Mg6Ba [Pnma, no. 62] was studied in ML-DFT (r2SCAN), where its formation energy per atom equals -0.03 eV atom⁻¹.
Within ML-r2SCAN+U, Ru2BiBa3O9 [P-3m1, no. 164] is found to have a formation energy per atom of -2.09 eV atom⁻¹.
Within ML-r2SCAN+U, VAlDy2O6 [P21/c, no. 14] is found to have a formation energy per atom of -3.55 eV atom⁻¹.
Within ML-r2SCAN+rVV10, Hf6Si6Ag4Te3Se4 [Cm] is found to have a formation energy per atom of -0.72 eV atom⁻¹.
Within ML-r2SCAN+U, IrNiBa2O6 [Fm-3m, no. 225] is found to have a formation energy per atom of -2.00 eV atom⁻¹.
Nb7Ta8Ba2O32 [R3, no. 146] was studied in ML-DFT (r2SCAN), where its formation energy per atom equals -2.96 eV atom⁻¹.
Within ML-DFT (r2SCAN), InIrZr [P-62m, no. 189] is found to have a formation energy per atom of -0.74 eV atom⁻¹.
Within ML-DFT (r2SCAN), ScIrCa [P4/mmm, no. 123] is found to have a formation energy per atom of -0.66 eV atom⁻¹.
Within ML-DFT (r2SCAN), Ga2Ca3N4 [C2/c, no. 15] is found to have a formation energy per atom of -0.92 eV atom⁻¹.
Within ML-DFT (r2SCAN), V2Mo3Si4 [Pnma] is found to have a formation energy per atom of -0.46 eV atom⁻¹.
Sn2Ti8Te [C2/m, no. 12] was studied in ML-DFT (r2SCAN), where its formation energy per atom equals -0.32 eV atom⁻¹.
Within ML-DFT (r2SCAN), As2Cr3O12 [C222] is found to have a formation energy per atom of -1.59 eV atom⁻¹.